Output of a DFT surrogate for possibly hypothetical materials (not calculations)

Q: What does ML-HSE06 give for monoclinic FeSnI$_{4}$ (#13)?
A: The estimated least direct gap is 2.6 eV.